Surrogate-model predictions

Formula & Functional & Remark & Work per unit area to separate the interface into two free surfaces [J/m2] \\
\hline
Ni2Si(001) on a Sr3SiO(100) substrate & surrogate r²SCAN+rVV10 & this method failed a lab check: work of separation & 1.9 \\
Fd-3m YRh2(110) on Ia-3 Lu2O3(110) & surrogate r²SCAN+rVV10 & this method failed a lab check: work of separation & 1.89 \\